Learned estimates of DFT results for real and hypothetical materials (not calculations).

Task: estimate the ML-r2SCAN meta-GGA result for cubic GeIrLa (space group P2_13, No. 198).
Answer: reflectance (633 nm) 52 %

Q: What does ML-r2SCAN meta-GGA give for tetragonal Bi2Cu4In3VY2 (space group P4, No. 75)?
A: The permittivity at 633 nm (ε2) is 22.

Q: What does ML-r2SCAN meta-GGA give for orthorhombic AlSr6Ti2 (space group Fmmm, No. 69)?
A: The bulk over shear modulus is 1.6.

Q: What does ML-r2SCAN meta-GGA give for Mg9Zr9Al2Cu2Pt2 (space group P2/c)?
A: The predicted band gap with spin-orbit coupling is 0.0 eV.

Task: estimate the ML-r²SCAN+rVV10 result for triclinic Ag9B4Li6O6 (space group P1, No. 1).
Answer: cohesive energy 4.4 eV/atom

Task: estimate the ML-r2SCAN meta-GGA result for orthorhombic C2SZr4 (space group Cmcm, No. 63).
Answer: highest phonon frequency 584 cm-1

Q: What does ML-r²SCAN+rVV10 give for monoclinic HfSe3(001) deposited on orthorhombic ScGe2(010)?
A: The shortest distance across is 2.7 Å.

Task: estimate the ML-r2SCAN meta-GGA result for tetragonal AlGa2LaRh (space group P4/nmm, No. 129).
Answer: resistivity times mean free path along best axis 12 ×10⁻¹⁶ Ω m²